Machine-learning estimates, not calculations

Task: estimate the ML-estimated r2SCAN+rVV10 result for rhombohedral MgB9N(0001) covered by trigonal TiSe2(0001) (remark: this method failed a lab check: work of separation).
Answer: work of separation 0.84 J m⁻²

Task: estimate the ML-estimated r2SCAN+rVV10 result for monoclinic Ga4GeO8(20-1) covered by hexagonal ScB2(10-11) (remark: this method failed a lab check: work of separation).
Answer: work of separation 1.06 J m⁻²

Task: estimate the ML-estimated r2SCAN+rVV10 result for hexagonal perovskite Ba5Ta4O15(0001) covered by TaN(11-20) [P-6m2] (remark: this method failed a lab check: work of separation).
Answer: work of separation 2.03 J m⁻²

Q: What does ML-estimated r2SCAN+rVV10 give for orthorhombic LaInO3(110) covered by tetragonal BaTiO3(110)?
A: The work of separation is 1.62 J m⁻².

Task: estimate the ML-estimated r2SCAN+rVV10 result for I4/mcm Nb5Si3(110) on Pm-3m VTc(110).
Answer: work of separation 4.98 J m⁻²

Q: What does ML-estimated r2SCAN+rVV10 give for Fm-3m Au(100) on I41md NbAs(103)?
A: The work of separation is 1.88 J m⁻².

Task: estimate the ML-estimated r2SCAN+rVV10 result for cubic K2PdCl6(111) covered by orthorhombic SrGa2Te4(010).
Answer: work of separation 0.49 J m⁻²

Q: What does ML-estimated r2SCAN+rVV10 give for cubic YN(100) covered by kesterite Cu2ZnSnS4(001)?
A: The work of separation is 1.25 J m⁻².

Task: estimate the ML-estimated r2SCAN+rVV10 result for rhombohedral BiAlO3(11-20) covered by MAX-phase Ti2AlN(0001) (remark: this method failed a lab check: work of separation).
Answer: work of separation 4.62 J m⁻²

Task: estimate the ML-estimated r2SCAN+rVV10 result for tetragonal InGaSb2(100) [zincblende (110)] covered by cubic Mg2Ge(110).
Answer: work of separation 1.42 J m⁻²

Q: What does ML-estimated r2SCAN+rVV10 give for cubic NbO(100) covered by hexagonal V2AlC(0001)?
A: The work of separation is 4.36 J m⁻².

Q: What does ML-estimated r2SCAN+rVV10 give for orthorhombic SrSn(111) covered by cubic NbC(100)?
A: The work of separation is 1.04 J m⁻².

Q: What does ML-estimated r2SCAN+rVV10 give for Pb(001)/Mo5Si3(101) (W5Si3 type) (remark: this method has passed no lab check, and failed one on pairs that react)?
A: The work of separation is 1.92 J m⁻².

Task: estimate the ML-estimated r2SCAN+rVV10 result for P-3m1 Ta2C(0001) on R-3m Bi2Se3(0001) (remark: this method failed a lab check: work of separation).
Answer: work of separation 2.67 J m⁻²

Task: estimate the ML-estimated r2SCAN+rVV10 result for thortveitite-type In2Si2O7(010) covered by fcc Pd(110) (remark: this method failed a lab check: work of separation).
Answer: work of separation 1.74 J m⁻²

Q: What does ML-estimated r2SCAN+rVV10 give for chalcopyrite MgGeP2(001) covered by half-Heusler LiAlSi(110)?
A: The work of separation is 1.36 J m⁻².

Task: estimate the ML-estimated r2SCAN+rVV10 result for hexagonal BN(0001) covered by hexagonal Nb3Te4(10-10) (remark: this method failed a lab check: work of separation).
Answer: work of separation 0.45 J m⁻²

Task: estimate the ML-estimated r2SCAN+rVV10 result for rhombohedral Ba2PCl(01-12) covered by monoclinic As2Te3(001).
Answer: work of separation 0.58 J m⁻²

Task: estimate the ML-estimated r2SCAN+rVV10 result for tetragonal Sn(110) covered by cubic Co2MnGa(110).
Answer: work of separation 2.31 J m⁻²

Task: estimate the ML-estimated r2SCAN+rVV10 result for orthorhombic Cu3Ge(100) covered by orthorhombic Pd2B(101).
Answer: work of separation 2.5 J m⁻²

Task: estimate the ML-estimated r2SCAN+rVV10 result for I41md TaAs(001) on Fm-3m Pt(100).
Answer: work of separation 4.64 J m⁻²

Q: What does ML-estimated r2SCAN+rVV10 give for P63mc GaN(0001)A on P-3m1 ZrS2(0001)?
A: The work of separation is 1.4 J m⁻².

Q: What does ML-estimated r2SCAN+rVV10 give for tetragonal MoO2(100) covered by cubic YIr2(110)?
A: The work of separation is 2.7 J m⁻².

Q: What does ML-estimated r2SCAN+rVV10 give for monoclinic As2Te3(100) covered by orthorhombic LaRh(010) (remark: this method failed a lab check: work of separation)?
A: The work of separation is 1.37 J m⁻².

Task: estimate the ML-estimated r2SCAN+rVV10 result for cubic AlP(111)B covered by cubic Ca(111) (remark: this method failed a lab check: work of separation).
Answer: work of separation 2.25 J m⁻²

Task: estimate the ML-estimated r2SCAN+rVV10 result for cubic Nb3Pt(110) covered by hexagonal Mn5Ge3(10-10).
Answer: work of separation 4.07 J m⁻²

Q: What does ML-estimated r2SCAN+rVV10 give for pyroxene-type BiGaO3(100) covered by tetragonal Mo5Ge3(100) (remark: this method failed a lab check: work of separation)?
A: The work of separation is 1.64 J m⁻².

Task: estimate the ML-estimated r2SCAN+rVV10 result for tetragonal Bi2O2Se(112) covered by CaFe2O4-type SrIn2O4(100).
Answer: work of separation 1.54 J m⁻²

Q: What does ML-estimated r2SCAN+rVV10 give for cubic NiMnSb(111) covered by orthorhombic Pd2B(110)?
A: The work of separation is 3.08 J m⁻².

Q: What does ML-estimated r2SCAN+rVV10 give for tetragonal FePt(001) covered by monoclinic Sr2Ru3O10(100)?
A: The work of separation is 2.28 J m⁻².

Q: What does ML-estimated r2SCAN+rVV10 give for hexagonal NbAu2(11-20) covered by CsCl-type YbIn(100)?
A: The work of separation is 2.83 J m⁻².

Task: estimate the ML-estimated r2SCAN+rVV10 result for P63/mmc Ti2GaN(0001) on Fm-3m Ir(111).
Answer: work of separation 6.41 J m⁻²